Estimated by a model fitted to DFT

Task: estimate the ML-estimated HSE06 result for the K-on-Si substitution and the Ni interstitial on neighbouring sites in silicon.
Answer: charge-neutral pair binding energy 0.94 eV

Task: estimate the ML-HSE06 result for one Cr atom in an interstitial position as a nearest neighbour of a single Te atom replacing Sb in zinc-blende GaSb (F-43m).
Answer: binding energy in the neutral charge state 0.25 eV

Q: What does estimated HSE06 give for an interstitial K atom and Y at a site normally held by Zn side by side in zinc-blende ZnTe?
A: The binding energy when E_F lies at the conduction band's bottom is 0.56 eV.

Q: What does ML-HSE06 give for As on O's site next to interstitial Be in monoclinic ZrO2?
A: The energy released by the reaction As_O(-1) + Be_i(0) → As_O–Be_i(-1) is 0.57 eV.